Machine-learning estimates for materials that may not exist (not calculations).

Calculations on Sr2NiPd4Rh3 in P312 with ML-r²SCAN yield a ΔE_f of -0.22 eV/atom.
With ML-r²SCAN, we obtain for Ca3Rh2Zn in R-3c a r2SCAN plasma frequency of 3.35 eV.
Calculations on amorphous Sn0.5In0.44Ge0.06O1.78 with ML-r²SCAN+rVV10 (remark: a learned potential made the glass) yield a formation energy E_f of -1.76 eV/atom.
With ML-r²SCAN+rVV10, we obtain for amorphous Zn70In12Ni12Si6 oxide (remark: a learned potential made the glass) a Young's modulus of elasticity of 93 GPa.
Calculations on a Ru(0001)/SrO(110) stack with ML-r²SCAN+rVV10 with HSE06 band edges yield a Schottky barrier to the conduction band of 1.80 eV.
Calculations on the Hg0.6875Mg0.3125S/Cd0.8125Mg0.1875Se0.125Te0.875 interface, coherently strained to (001)-oriented CdTe with ML-HSE06 + spin-orbit coupling (remark: this method failed a lab check) yield a ΔE_c (Cd0.8125Mg0.1875Se0.125Te0.875 relative to Hg0.6875Mg0.3125S) of 1.09 eV.
Calculations on Ba2VO4Cl in Pmn21 with ML-r²SCAN (remark: without LO-TO splitting) yield a top zone-centre optical mode of 884 cm-1.
With ML-r²SCAN+rVV10 with HSE06 band edges, we obtain for Fm-3m ThP(100) on Cmcm BaPdS2(110) (remark: this method failed a lab check) a Schottky barrier to the conduction band of 0.01 eV.
With ML-r²SCAN, we obtain for Mg3Si3P2N4 in I-42d a high-frequency dielectric constant of 5.30.
Calculations on ThSi4N2 in Cmmm with ML-r²SCAN+rVV10 yield a ΔE_f of -0.78 eV/atom.
Calculations on the CuCl(OH) bilayer with ML-r²SCAN+rVV10 (remark: this method failed a lab check) yield an interfacial work of separation of 0.449 J/m².
With ML-r²SCAN+U+rVV10, we obtain for CdTa2F12 in P-1 (remark: without LO-TO splitting) a top zone-centre optical mode of 732 cm-1.